Surrogate-model predictions

We ran ML-estimated r²SCAN+rVV10 on a film of cubic ScPt3(100) on full-Heusler Co2FeSi(111) and found that its interfacial work of separation is 4.39 J/m².

We ran ML-estimated r²SCAN+rVV10 on a film of hexagonal Ru(10-11) on face-centered cubic Pd(111) and found that its interfacial work of separation is 4.91 J/m².

When a film of L12 Ni3Si(110) on cubic ZrC(100) is calculated with ML-estimated r²SCAN+rVV10, the interfacial work of separation is 4.22 J/m².

When a film of L12 ScRh3(111) on foordite SnNb2O6(100) is calculated with ML-estimated r²SCAN+rVV10 (remark: this method failed a lab check: work of separation), the interfacial work of separation is 1.74 J/m².